Estimates, from a fitted model

# ML-estimated volume per atom [Å³]
Rb2BaP2O7, 16.77
AgInZrS4, 22.4
Cu3Dy2P4O16, 12.03
Sm0.7Ho0.3H3, 10.22
Ag2IrO3, 13.04
Bi4La3TmO12, 16.35
Nb0.9Re2.1SBr7, 28.7
Li2NiGe3S8, 20.5
Ca3Nd3Ge2SbO14, 13.96
Ce5VBi3, 30.3
Cs1.87Rb0.13Cu3SnF12, 16.51
Ga2Ta2H9NO11, 9.43
Zn0.95Hg0.05Sb2Te4, 31.0
Ba6BAs5O20, 16.14
GaCuTb, 19.01
C10H6AlBr [P21/c, #14], 12.72
Pr4Rb2Cl9O2 [P21/m, #11], 25.9
NbH11C6Cl4O2, 12.42
Rh2VS4 [C2/m, #12], 16.15
Cu2SeO3F2, 12.54
TlAsPtS2 [Cmc21, #36], 22.0
SmAs2O8, 14.59
Ag6In2Se3O12, 14.42
KAs3, 30.4